Properties predicted by machine learning for possibly hypothetical materials (not simulated directly)

| Compound | Theory | Remark | Static dielectric constant |
|---|---|---|---|
| glassy Si12.2Sn8.1Pb7.4W6.1O66.2 | ML-r2SCAN | a learned potential made the glass | 10.5 |